# A fitted model's guesses for known or invented materials (not calculations)

[ML-DFT (r2SCAN)] Fe in Ir at 500 K: free energy of segregation to grain boundaries = -0.17 eV